MgTi3Ga16Ag6 [P-3m1] | ML-DFT (r2SCAN) | spectral width of the hyperbolic regime: 0.000 eV
Mg2SiTe4 [Pnma, orthorhombic], at 300 kelvin | ML-DFT (r2SCAN) | thermal diffusivity due to phonons: 1.33 mm²/s
NaLi3ZnTeO6 [P21/m] | ML-DFT (r2SCAN) | elastic modulus (E): 147 GPa
melilite-type MgSr2Ge2O7 | ML-DFT (r2SCAN) | vibrational free energy F_vib at T = 600 K: -59 meV/atom